Output of a DFT surrogate for known or invented materials (not calculations):

With an ML model of the study of a defect (r²SCAN, against HSE06's band edges), we obtain for nitrogen substituting for sulfur in Ag2ZnIn2S5 (#8) (remark: further charges may be stable) a defect formation energy at mid-gap under the most favorable growth conditions of 2.94 eV.

With an ML model of the study of a defect (r²SCAN, against HSE06's band edges), we obtain for Ru on Ga's site in ScGa3N4 (Cm) (remark: further charges may be stable) a defect formation energy at mid-gap under the most favorable growth conditions of 3.48 eV.

Calculations on zirconium substituting for bismuth in alpha-bismuth tetratitanate (under the most favorable growth conditions for the defect) with ML-r²SCAN with HSE06 band edges (remark: further charges may be stable) yield a formation energy for E_F in the middle of the band gap of 0.59 eV.

With ML-r²SCAN with HSE06 band edges, we obtain for a cesium-site vacancy in AgCsGa2S4 (#82) (under the most favorable growth conditions for the defect) (remark: further charges may be stable) a formation energy for E_F in the middle of the band gap of 0.10 eV.

With ML-r²SCAN with HSE06 band edges, we obtain for interstitial nickel in SrLaCuN2 (#164) (under the most favorable growth conditions for the defect) (remark: further charges may be stable) a formation energy for E_F in the middle of the band gap of 2.15 eV.

Calculations on a magnesium self-interstitial in Sr3Mg6Zr3Ni4As10 (#2) (under the most favorable growth conditions for the defect) with ML-r²SCAN with HSE06 band edges (remark: further charges may be stable) yield a formation energy for E_F in the middle of the band gap of 2.21 eV.

With ML-r²SCAN with HSE06 band edges, we obtain for selenium substituting for phosphorus in SrP2 (#14) (under the most favorable growth conditions for the defect) (remark: further charges may be stable) a formation energy for E_F in the middle of the band gap of 1.96 eV.

Calculations on magnesium substituting for indium in garnet-type Ca3In2Si3O12 (under the most favorable growth conditions for the defect) with ML-r²SCAN with HSE06 band edges (remark: further charges may be stable) yield a formation energy for E_F in the middle of the band gap of -0.08 eV.

Calculations on Y on Hg's site in Hg2BeTe3 (Cmc21) (in the growth that favours it most) with ML-r²SCAN+rVV10 with HSE06 band edges (remark: further charges may be stable) yield a formation energy for E_F in the middle of the band gap of 1.38 eV.

With ML-r²SCAN with HSE06 band edges, we obtain for F on O's site in HIO3 (P212121) (in the growth that favours it most) (remark: further charges may be stable) a formation energy for E_F in the middle of the band gap of 0.85 eV.

With ML-r²SCAN with HSE06 band edges, we obtain for Ga on In's site in Ga7InP8 (F-43m) (in the growth that favours it most) (remark: further charges may be stable) a formation energy for E_F in the middle of the band gap of -0.15 eV.

With ML-r²SCAN with HSE06 band edges, we obtain for In on O's site in Bi2S6O21 (P-1) (in the growth that favours it most) (remark: further charges may be stable) a formation energy for E_F in the middle of the band gap of 3.15 eV.

With ML-r²SCAN with HSE06 band edges, we obtain for interstitial cadmium in Li6Bi2Br3Cl3O (#1) (under the most favorable growth conditions for the defect) (remark: further charges may be stable) a formation energy for E_F in the middle of the band gap of 1.36 eV.

Calculations on interstitial hydrogen in MgAl2GeC3 (#62) with an ML model of the study of a defect (r²SCAN, against HSE06's band edges) (remark: further charges may be stable) yield a defect formation energy at mid-gap under the most favorable growth conditions of 1.43 eV.

With ML-r²SCAN with HSE06 band edges, we obtain for a tantalum-site vacancy in Li5TaO5 (#12) (under the most favorable growth conditions for the defect) (remark: further charges may be stable) a formation energy for E_F in the middle of the band gap of 3.88 eV.

Calculations on niobium substituting for zirconium in Bi2PdZrO6 (#5) (under the most favorable growth conditions for the defect) with ML-r²SCAN with HSE06 band edges (remark: further charges may be stable) yield a formation energy for E_F in the middle of the band gap of 0.58 eV.

With an ML model of the study of a defect (r²SCAN+rVV10, against HSE06's band edges, with one trapped carrier's self-interaction removed), we obtain for lanthanum substituting for calcium in CaGeF6 (#148) (remark: further charges may be stable) a defect formation energy at mid-gap under the most favorable growth conditions of -0.46 eV.

With ML-r²SCAN with HSE06 band edges, we obtain for a sulfur-site vacancy in Co2Sn3S3 (#148) (under the most favorable growth conditions for the defect) (remark: further charges may be stable) a formation energy for E_F in the middle of the band gap of 2.01 eV.

Calculations on yttrium substituting for magnesium in magnesium telluride (MgTe) (#216) (under the most favorable growth conditions for the defect) with ML-r²SCAN+rVV10 with HSE06 band edges (remark: further charges may be stable) yield a formation energy for E_F in the middle of the band gap of 0.72 eV.

With ML-r²SCAN with HSE06 band edges, we obtain for F on S's site in TlAlGeS3 (P21/m) (in the growth that favours it most) (remark: further charges may be stable) a formation energy for E_F in the middle of the band gap of 1.24 eV.

Calculations on copper substituting for aluminum in Ga3AlP4 (#121) with an ML model of the study of a defect (r²SCAN, against HSE06's band edges, with one trapped carrier's self-interaction removed) (remark: further charges may be stable) yield a defect formation energy at mid-gap under the most favorable growth conditions of 0.98 eV.

With ML-r²SCAN with HSE06 band edges, we obtain for potassium substituting for barium in barium oxide (BaO) (#225) (under the most favorable growth conditions for the defect) (remark: further charges may be stable) a formation energy for E_F in the middle of the band gap of -0.71 eV.

With ML-r²SCAN with HSE06 band edges, we obtain for neodymium substituting for zinc in RbKZnPb (#38) (under the most favorable growth conditions for the defect) (remark: further charges may be stable) a formation energy for E_F in the middle of the band gap of 1.64 eV.

With an ML model of the study of a defect (r²SCAN+rVV10, against HSE06's band edges), we obtain for interstitial Mg in Cu2MgSiSe4 (Pmn21) (remark: further charges may be stable) a defect formation energy at mid-gap under the most favorable growth conditions of 3.38 eV.